# A fitted model's guesses

Crystal	Symmetry	Method	Hole mass [m_0]
RbBa₃Ga₂Ge₂Bi₂As	P2₁/c	ML-r2SCAN+rVV10	0.6